a-Zr<sub>0.56</sub>Ga<sub>0.26</sub>Si<sub>0.18</sub>O<sub>x</sub>
functional: ML-r2SCAN+rVV10
remark: a learned potential made the glass
gravimetric density: 4.8 g/cm3

amorphous Co–Fe–B–P alloy (62 at.% Co, 4 at.% Fe, 11 at.% B and 23 at.% P)
functional: ML-r2SCAN meta-GGA
remark: a learned potential made the glass
gravimetric density: 7.5 g/cm3

a-Ge–P–Se (31 at.% Ge, 17 at.% P and 52 at.% Se)
functional: ML-r2SCAN+rVV10
remark: a learned potential made the glass
gravimetric density: 4.1 g/cm3

a-Te<sub>0.55</sub>Al<sub>0.38</sub>Bi<sub>0.07</sub>O<sub>x</sub>
functional: ML-r2SCAN+rVV10
remark: a learned potential made the glass
gravimetric density: 5.0 g/cm3

a-Hf<sub>0.65</sub>La<sub>0.2</sub>Ti<sub>0.15</sub>O<sub>x</sub>
functional: ML-r2SCAN+rVV10
remark: a learned potential made the glass
gravimetric density: 8.0 g/cm3

amorphous aluminum silicon yttrium oxynitride (Al<sub>0.68</sub>Si<sub>0.24</sub>Y<sub>0.08</sub>O<sub>0.648</sub>N<sub>0.648</sub>)
functional: ML-r2SCAN+rVV10
remark: a learned potential made the glass
gravimetric density: 3.3 g/cm3

a-Ga–As–Se (22 at.% Ga, 53 at.% As and 25 at.% Se)
functional: ML-r2SCAN+rVV10
remark: a learned potential made the glass
gravimetric density: 4.8 g/cm3

a-Si<sub>0.44</sub>La<sub>0.36</sub>Al<sub>0.2</sub>O<sub>x</sub>
functional: ML-r2SCAN+rVV10
remark: a learned potential made the glass
gravimetric density: 4.2 g/cm3